Ti(11-20)/ML BiOBr junction | ML-r²SCAN+rVV10 | work per unit area to rigidly separate the interface: 1.77 J/m^2
ZrTe2/ML GeS junction | ML-r²SCAN+rVV10 | work per unit area to rigidly separate the interface: 0.28 J/m^2
TiN(100)/ML WSi2N4 junction | ML-r²SCAN+rVV10 | work per unit area to rigidly separate the interface: 0.46 J/m^2
Zn(10-10)/ML GaS junction | ML-r²SCAN+rVV10 | work per unit area to rigidly separate the interface: 0.31 J/m^2
Ir(111)/ML HfSe2 junction | ML-r²SCAN+rVV10 | work per unit area to rigidly separate the interface: 1.15 J/m^2
VN(100)/ML SnO junction | ML-r²SCAN+rVV10 | work per unit area to rigidly separate the interface: 0.56 J/m^2
Mg(0001)/ML Bi2Se3 junction | ML-r²SCAN+rVV10 | work per unit area to rigidly separate the interface: 2.07 J/m^2
Ni(110)/ML PtSe2 junction | ML-r²SCAN+rVV10 | work per unit area to rigidly separate the interface: 1.88 J/m^2
monolayer α-In2Se3 (octahedral In down) on Sn(100) | ML-r²SCAN+rVV10 | work per unit area to rigidly separate the interface: 0.46 J/m^2
monolayer ZrSe2 on ZrTe2 | ML-r²SCAN+rVV10 | work per unit area to rigidly separate the interface: 0.25 J/m^2
monolayer HfS2 on ZrN(100) | ML-r²SCAN+rVV10 | work per unit area to rigidly separate the interface: 1.74 J/m^2
NiTe2/ML HfS2 junction | ML-r²SCAN+rVV10 | work per unit area to rigidly separate the interface: 0.28 J/m^2
V(110)/ML h-BN junction | ML-r²SCAN+rVV10 | work per unit area to rigidly separate the interface: 1.57 J/m^2
ZrTe2/ML HfS2 junction | ML-r²SCAN+rVV10 | work per unit area to rigidly separate the interface: 0.23 J/m^2
monolayer h-BN on NiSi2(111) | ML-r²SCAN+rVV10 | work per unit area to rigidly separate the interface: 0.28 J/m^2
monolayer HfS2 on Td-WTe2 | ML-r²SCAN+rVV10 | work per unit area to rigidly separate the interface: 0.25 J/m^2